At the ML-r2SCAN+rVV10 level, amorphous Ge70In13Ti17 (remark: a learned potential made the glass) shows an E of 78 GPa.
According to ML-r2SCAN with hybrid band edges, the ML WS2/a-Be0.5Ti0.5O1.09N0.27 interface (remark: a learned potential made the glass; this method failed a lab check) has an electron tunneling barrier of 0.6 eV.
According to ML-r²SCAN, Ni/Zn site exchange in PbNiZn in P-62m (charge: 0) has an energy required to interchange two atoms on nearby lattice sites of 0.7 eV.
At the ML-r²SCAN level, a La2Ni3/InP(100) Schottky junction shows an interface energy of -2.1 J/m2.
At the ML-HSE06 level, the Li12MnO7 (11-1) surface in C2 (from the bulk band edges) shows an ionization potential of 3.6 eV.
At the ML-r²SCAN level, SnGe2O6 in R3m (remark: without LO-TO splitting) shows a highest optical phonon frequency at Γ of 837 1/cm.
At the ML-HSE06 with spin–orbit coupling level, the interface of GaAsP (P fraction 0.75) with AlAs, strained to InP (001) (remark: this method failed a lab check) shows a band offset VBM(GaAs0.25P0.75) − VBM(AlAs) of 0.4 eV.
According to ML-r2SCAN+rVV10 with HSE06 band edges, a RuAl(110)/Y2SiO5(001) stack has an n-type Schottky barrier height of 3.2 eV.
According to ML-r2SCAN+rVV10, the ML ZrS3/Pd(111) interface has an unrelaxed work of adhesion of 1.8 J/m2.
At the ML-r2SCAN+rVV10 level, a neutral cesium-site vacancy (V_Cs) in Cs2PbSi in I-42d (Cs-rich conditions) shows a formation enthalpy of 1.4 eV.
At the ML-r2SCAN+rVV10 with HSE06 band edges level, monolayer HfS2 on Os(0001) (remark: this method failed a lab check) shows an n-type Schottky barrier height of 0.4 eV.
At the ML-r²SCAN level, a neutral gold-site vacancy (V_Au) in Ho4Ge3Au in Pmm2 (Au-rich conditions) shows a formation enthalpy of 2.1 eV.
At the ML-HSE06 with spin–orbit coupling level, the interface of InGaSb (In fraction 0.3125) with In0.875Al0.125As0.8125P0.1875, strained to GaSb (110) (remark: this method failed a lab check) shows a band offset CBM(In0.875Al0.125As0.8125P0.1875) − CBM(In0.3125Ga0.6875Sb) of -0.7 eV.
At the ML-r²SCAN level, the Na2ZnNb2O7 (100) surface in P-42_1m (from the bulk band edges) shows an ionization potential of 5.7 eV.
According to ML-r²SCAN, Cr2S3 in Pbcn has a high-frequency dielectric constant of 12.
According to ML-HSE06, the Li4Y3ScTe8 (10-14) surface in R-3m (from the bulk band edges) has an ionization potential of 5.1 eV.
According to ML-r²SCAN, a RhSb gate electrode on a-Al2O3 (remark: a learned potential made the glass; this method failed a lab check) has an effective gate work function φm,eff of 4.8 eV.
At the ML-HSE06 level, ordered Ca4Mo1.5W1.5Se6F6 in P1 shows a predicted energy band gap of 1.8 eV.
According to ML-HSE06, on the structure from r2SCAN, Ag2MgMn2O6 in R-3 has an ε∞ (HSE06) of 5.9.
At the ML-r2SCAN+rVV10 level, KLiThTe3 in Cmcm shows an average electron effective mass of 0.8 mₑ.
At the ML-r2SCAN+rVV10 level, a-Te0.39Ge0.32Se0.29 (remark: a learned potential made the glass) shows an E of 19 GPa.
According to ML-RPBE, the Ni4Sc7 (112) surface in P-1 has a RPBE-calculated nitrogen adsorption energy ΔE_N* of -2.4 eV.
According to ML-r2SCAN+rVV10, Fd-3m LaPt2(110) on Pm-3m SrTiO3(110) (remark: this method failed a lab check) has a separation work of 1.8 J/m2.
According to ML-r2SCAN+rVV10, a Hf(0001)/Li-ended LiAlO2(101) stack (remark: this method failed a lab check) has an ideal work of separation (W_sep) of 1.4 J/m2.